1. trigonal Ti₁₄Si₃Ge₂ [P31m]: ML-r2SCAN plasma frequency ωp 1.61 eV
2. cubic Cu₃Rh₂S₆ [F4̄3m], S vacancy migration, path: the easiest: ML-r²SCAN on a learned potential's paths migration energy 1.00 eV
3. RuSe₂(100)/Se(101̄0) heterojunction, coincidence cell 2: ML-r²SCAN+rVV10 with HSE06 band edges VBM of RuSe₂ relative to Se -0.38 eV
4. Cu4Si2Hg2P6SeS [P-4]: ML-r2SCAN optical dielectric constant calculated with r2SCAN 12.8
5. rhombohedral Sb₂TeS₂ [R3m], Cl atom occupying a S lattice site: ML-r²SCAN+rVV10 with HSE06 band edges (remark: further charges may be stable) E(0/+) - E_VBM 1.00 eV
6. cubic ErHg₂In [Fm3̄m]: ML-r2SCAN electrical resistivity at 300 K 25.6 μΩ-cm
7. Ga3LaAs4 [P-43m]: ML-r²SCAN+rVV10, without spin-orbit coupling, over all directions me* 0.114 m0
8. triclinic RbNpP₈S₁₄ [P1], (102̄)-oriented surface: ML-r²SCAN+rVV10 ionization potential 5.02 eV
9. 1L PbI₂/Pd(100) interface: ML-r²SCAN+rVV10 unrelaxed work of adhesion 1.61 J/m²
10. 1L WS₂/CoSi₂(110) interface: ML-r²SCAN+rVV10 with HSE06 band edges (remark: this method failed a lab check) n-type Schottky barrier height 0.79 eV
11. V6BeSi [Pm-3], neutral Be vacancy, Be-rich: ML-r2SCAN formation energy 2.58 eV
12. trigonal Tl₂GaAlSiSe₄ [P3̄m1]: ML-HSE06 predicted energy band gap 1.03 eV
13. rhombohedral Cs₂Ir₂In [R3̄m], (0001)-oriented surface: ML-RPBE Ead of S using RPBE -1.05 eV
14. orthorhombic Cs₂CaI₃Br [Immm]: ML-r²SCAN and r²SCAN+rVV10 low-frequency dielectric constant 6.7
15. tetragonal Mg₈Te [I4/mmm]: ML-r²SCAN+rVV10 bulk modulus B0 40.5 GPa
16. Si₀.₂₅Ge₀.₇₅/Si₀.₇₅Ge₀.₂₅ heterostructure, pseudomorphic on Ge(001): ML-HSE06+SOC (remark: this method failed a lab check) CBM of Si₀.₇₅Ge₀.₂₅ relative to Si₀.₂₅Ge₀.₇₅ -0.50 eV